Estimates, from a fitted model

Table. ML-estimated forbidden gap [eV].
antimony sulfochloride (SbSCl) is 2.27
CdN<sub>2</sub>Si is 3.15
VAu3S4 is 1.16
cerium oxyfluoride (CeOF) is 3.10
CsEr<sub>0.5</sub>La<sub>0.5</sub>ZnSe<sub>3</sub> (Cmcm, No. 63) is 2.53
CsHf2InSe6 is 1.59
Nb<sub>2</sub>Cs<sub>3</sub>Se<sub>11</sub>F is 1.48
In<sub>2</sub>BaTe<sub>4</sub> is 1.52